Estimated by a model fitted to DFT

At the ML-estimated HSE06 hybrid DFT level, a complex of a silver-for-silicon substitution and a nitrogen-for-carbon substitution (Ag$_{Si}$–N$_{C}$) in 4H-SiC shows a binding energy of the complex for neutral pair from neutral constituents (positive = bound) of 3.75 eV. At the ML-estimated HSE06 hybrid DFT level, a complex of a nitrogen-for-sulfur substitution and a scandium-for-tungsten substitution (N$_{S}$–Sc$_{W}$) in tungstenite (WS$_2$) [No. 194] shows a binding energy of the complex for (N$_{S}$-Sc$_{W}$)[0] from N$_{S}$[0] + Sc$_{W}$[-1] + h⁺ (positive = bound) of 0.6 eV. At the ML-predicted r2SCAN meta-GGA level, N$_{i}$ diffusion in zinc-blende BAs [No. 216] (neutral) shows a migration barrier of 1.5 eV. At the ML-estimated HSE06 hybrid DFT level, O on Sn's site next to Ta on Sn's site in rutile SnO2 [P42/mnm] shows a binding energy of the complex for (O$_{Sn}$-Ta$_{Sn}$)[+3] from O$_{Sn}$[+2] + Ta$_{Sn}$[+1] (positive = bound) of 0.04 eV. According to ML-HSE06 hybrid DFT, a complex of a zirconium-for-hafnium substitution and a chromium interstitial (Zr$_{Hf}$–Cr$_{i}$) in orthorhombic HfO$_2$ [No. 29] has a binding energy of the complex for Fermi level at the conduction band minimum (positive = bound) of 0.09 eV. At the ML-HSE06 hybrid DFT level, a complex of a carbon interstitial and an oxygen interstitial (C$_{i}$–O$_{i}$) in zinc-blende Si$_{0.5}$Ge$_{0.5}$ (compositionally ordered alloy) (remark: shallow levels aren't counted) shows a (+1/0) defect level above the top of the valence band of 0.11 eV. According to surrogate HSE06 hybrid DFT, a complex of a silicon-for-nitrogen substitution and a chlorine interstitial (Si$_{N}$–Cl$_{i}$) in wurtzite AlN [No. 186] (remark: shallow levels aren't counted) has a (+1/0) defect level above the top of the valence band of 1.98 eV. At the surrogate HSE06 hybrid DFT level, vacancy-mediated fluorine diffusion on the sulfur sublattice in zinc-blende ZnS [No. 216] (+3 charge state) shows a migration barrier of 1.64 eV. At the surrogate HSE06 hybrid DFT level, a complex of silver at a substitutional site and fluorine at a substitutional site (Ag$_{Si}$–F$_{Si}$) in Si-I shows a binding energy of the complex for neutral pair from neutral constituents (positive = bound) of 2.83 eV. At the estimated HSE06 hybrid DFT level, a complex of an aluminum-for-titanium substitution and a lanthanum-for-titanium substitution (Al$_{Ti}$–La$_{Ti}$) in rutile TiO$_2$ (remark: shallow levels aren't counted) shows a (0/-2) defect level above the top of the valence band of 0.76 eV. At the estimated HSE06 hybrid DFT level, a complex of a rhenium-for-gallium substitution and an yttrium-for-gallium substitution (Re$_{Ga}$–Y$_{Ga}$) in wurtzite GaN shows a binding energy of the complex for (Re$_{Ga}$-Y$_{Ga}$)[+1] from Re$_{Ga}$[+1] + Y$_{Ga}$[0] (positive = bound) of 0.22 eV. According to ML-estimated HSE06 hybrid DFT, a complex of a boron-for-zirconium substitution and a titanium-for-zirconium substitution (B$_{Zr}$–Ti$_{Zr}$) in m-ZrO$_2$ has a binding energy of the complex for Fermi level at the host's own trapped hole's level (positive = bound) of 0.21 eV. At the ML-predicted HSE06 hybrid DFT level, a complex of an indium-for-zirconium substitution and a zirconium-site vacancy (In$_{Zr}$–V$_{Zr}$) in monoclinic ordered Hf$_{0.5}$Zr$_{0.5}$O$_2$ [No. 7] (compositionally ordered alloy) (remark: shallow levels aren't counted) shows a (-2/-3) defect level above the top of the valence band of 1.91 eV. At the ML-predicted HSE06 hybrid DFT level, a complex of a carbon-for-oxygen substitution and an iron-for-silicon substitution (C$_{O}$–Fe$_{Si}$) in quartz (SiO$_2$) [No. 154] (remark: shallow levels aren't counted) shows a (+1/0) defect level below the bottom of the conduction band of 4.15 eV. According to ML-estimated r2SCAN meta-GGA, N$_{i}$ diffusion in rock-salt MgO [No. 225] (-3 charge state) has a migration barrier of 2.05 eV. According to surrogate HSE06 hybrid DFT, Au migration by the interstitial mechanism in LiTaO3 [R3c] (rhombohedral, charge +1) has a migration barrier of 1.13 eV. According to surrogate HSE06 hybrid DFT, a complex of an iron-for-aluminum substitution and a sodium interstitial (Fe$_{Al}$–Na$_{i}$) in α-Al$_2$O$_3$ has a binding energy of the complex for Fermi level at the valence band maximum (positive = bound) of -0.76 eV. At the ML-estimated HSE06 hybrid DFT level, a complex of a carbon-for-yttrium substitution and a chlorine-for-oxygen substitution (C$_{Y}$–Cl$_{O}$) in bixbyite Y$_2$O$_3$ shows a binding energy of the complex for (C$_{Y}$-Cl$_{O}$)[+4] from C$_{Y}$[+3] + Cl$_{O}$[+1] (positive = bound) of 1.06 eV. According to surrogate HSE06 hybrid DFT, N on S's site next to interstitial Fe in 2H-MoS2 [P63/mmc] has a binding energy of the complex for (N$_{S}$-Fe$_{i}$)[+1] from N$_{S}$[-1] + Fe$_{i}$[+2] (positive = bound) of 1.56 eV. At the ML-predicted HSE06 hybrid DFT level, a complex of a rhenium-for-indium substitution and a carbon interstitial (Re$_{In}$–C$_{i}$) in cubic InP [No. 216] shows a binding energy of the complex for (Re$_{In}$-C$_{i}$)[+2] from Re$_{In}$[+1] + C$_{i}$[+1] (positive = bound) of 0.8 eV. According to estimated HSE06 hybrid DFT, Re on Ga's site next to Si on O's site in beta-Ga2O3 [C2/m] (remark: shallow levels aren't counted) has a (+4/+2) defect level above the top of the valence band of 1.5 eV. At the estimated HSE06 hybrid DFT level, a complex of a gallium-for-selenium substitution and a rhenium-for-tungsten substitution (Ga$_{Se}$–Re$_{W}$) in 2H-WSe$_2$ (remark: shallow levels aren't counted) shows a (+1/0) defect level above the top of the valence band of 0.14 eV. At the ML-predicted HSE06 hybrid DFT level, a complex of a tin-for-aluminum substitution and a strontium-for-aluminum substitution (Sn$_{Al}$–Sr$_{Al}$) in rhombohedral LaAlO$_3$ [No. 167] shows a binding energy of the complex for (Sn$_{Al}$-Sr$_{Al}$)[-1] from Sn$_{Al}$[0] + Sr$_{Al}$[-1] (positive = bound) of -0.03 eV. At the ML-estimated HSE06 hybrid DFT level, a complex of an arsenic-for-nitrogen substitution and a zinc-for-silicon substitution (As$_{N}$–Zn$_{Si}$) in beta-Si$_3$N$_4$ shows a binding energy of the complex for (As$_{N}$-Zn$_{Si}$)[-1] from As$_{N}$[0] + Zn$_{Si}$[-1] (positive = bound) of 1.85 eV. According to estimated HSE06 hybrid DFT, a complex of an aluminum-for-germanium substitution and a carbon-for-oxygen substitution (Al$_{Ge}$–C$_{O}$) in alpha-quartz GeO$_2$ [No. 152] (remark: shallow levels aren't counted) has a (0/-1) defect level above the top of the valence band of 3.84 eV. According to ML-predicted r2SCAN meta-GGA, C$_{i}$ diffusion in tetragonal SnO [No. 129] (+4 charge state) has a migration barrier of 1.23 eV. According to estimated HSE06 hybrid DFT, Lu on In's site next to Zn on In's site in bixbyite In2O3 [Ia-3] has a binding energy of the complex for (Lu$_{In}$-Zn$_{In}$)[0] from Lu$_{In}$[0] + Zn$_{In}$[0] (positive = bound) of 0.15 eV. According to ML-HSE06 hybrid DFT, Hf migration by the interstitial mechanism in ZnSe [F-43m] (zinc-blende, charge +1) has a migration barrier of 1.52 eV. According to surrogate HSE06 hybrid DFT, a complex of an aluminum-for-gallium substitution and a sodium-for-gallium substitution (Al$_{Ga}$–Na$_{Ga}$) in CuAu-type In$_{0.5}$Ga$_{0.5}$As (compositionally ordered alloy) has a binding energy of the complex for Fermi level in the middle of the gap (positive = bound) of -0.03 eV. According to ML-estimated HSE06 hybrid DFT, a complex of boron at a substitutional site and a chromium interstitial (B$_{C}$–Cr$_{i}$) in diamond (C) (remark: shallow levels aren't counted) has a (0/-1) defect level above the top of the valence band of 5.04 eV. At the surrogate HSE06 hybrid DFT level, a complex of a silver-for-silicon substitution and an indium-for-silicon substitution (Ag$_{Si}$–In$_{Si}$) in sinoite (Si$_2$N$_2$O) (remark: shallow levels aren't counted) shows a (-1/-2) defect level above the top of the valence band of 1.87 eV. According to surrogate r2SCAN meta-GGA, vacancy-mediated silver diffusion on the rhodium sublattice in fcc Rh [No. 225] has a migration barrier of 1.86 eV.